All values below are estimates from a machine-learned model of what the named method would give, not calculations or measurements. Some random noise has been added.

Estimated HSE06 predicts the binding energy of the complex for neutral defects (positive means attraction) for Sc at an interstitial site complexed with vanadium at an interstitial site in diamond (C) to be 5.85 eV.
Modelling Ge-site Bi complexed with O-site Se in rutile germanium(IV) oxide with estimated HSE06, one finds that the association energy (neutral defects, positive if bound) is -0.53 eV.
For the hydrogen adatom in the first coordination shell of a vacant Se site in monolayer molybdenum diselenide, estimated HSE06 gives the pair stabilization energy (energy saved by combining two neutral defects into a neutral complex) as about 2.60 eV.
The entry for H on Se's site next to interstitial Ru in zinc-blende ZnSe (F-43m) records the estimated HSE06 Eb (neutral defects, isolated defects minus complex) as about 2.3 eV.
